Rough figures, taken from calculations and perturbed at random

- ZnTe, migration of the In interstitial, q=+1: approximate hybrid DFT (HSE06) (remark: The lowest form's or the saddle's largest moves, in the smaller cell and then in HSE06, add up to over 0.8 Å, so HSE06's value is less sure) migration barrier for 3D percolation 0.98 eV
- YOF (#166), migration of the Sb interstitial, rhombohedral, q=-1: approximate DFT (r2SCAN) (remark: In r2SCAN the search met a form with two or more host atoms on other elements' sites, 1.8 eV under the path's top) 2D migration barrier in the (0 0 1) plane 1.85 eV
- GeO2 (P3121), Ni migration by the interstitial mechanism, α-quartz, charge +1, unpaired electrons: 1: approximate hybrid DFT (HSE06) ΔE$_m$ ([0 0 1] direction) 0.37 eV
- Sc$_2$O$_3$ (#206), vacancy-mediated La diffusion on the Sc sublattice, bixbyite, q=-3: approximate DFT (r2SCAN) migration barrier for 3D percolation 3.16 eV
- ZrSiO$_4$ (#141), migration of the Sb interstitial, zircon-type, q=+3: approximate DFT (r2SCAN) ΔE$_m$ ([0 0 1] direction) 1.34 eV
- Al$_2$O$_3$ (#12), migration of the Zr interstitial, θ-phase, q=+2: approximate DFT (r2SCAN) ΔE$_m$ ([0 0 1] direction) 1.64 eV
- Ga2O3 (C2/m), C migration by the vacancy mechanism, β-phase, on O's site, paired with a vacancy of O, charge 0: approximate DFT (r2SCAN) ΔE$_m$ ([0 1 0] direction) 2.44 eV
- LiTaO$_3$ (#161), migration of the Ge interstitial, rhombohedral, q=+4: approximate hybrid DFT (HSE06) migration barrier for 3D percolation 2.7 eV
- BN (F-43m), Sn migration by the vacancy mechanism, zinc-blende, on B's site, paired with a vacancy of B, charge -2: approximate hybrid DFT (HSE06) migration barrier for 3D percolation 4.19 eV
- BAs (#216), migration of the K interstitial, zinc-blende, q=+1: approximate DFT (r2SCAN) migration barrier for 3D percolation 1.47 eV
- WS$_2$ (#194), migration of the Sn interstitial, bulk 2H, q=+2: approximate DFT (r2SCAN) (remark: r2SCAN's barrier changed by -0.31 eV from the smaller supercell to the larger, so it may not be converged in the cell's size) 2D migration barrier in the (0 0 1) plane 1.55 eV
- GaN, migration of the Si interstitial, q=+2: approximate DFT (r2SCAN) (remark: In r2SCAN a form with the displaced host atom further from the guest, or the host further rearranged, lies up to 0.3 eV below the lowest compact form) 2D migration barrier in the (0 0 1) plane 1.14 eV
- HfSiO$_4$ (#141), migration of the Zr interstitial, zircon-type, q=+4: approximate DFT (r2SCAN) ΔE$_m$ ([0 0 1] direction) 0.98 eV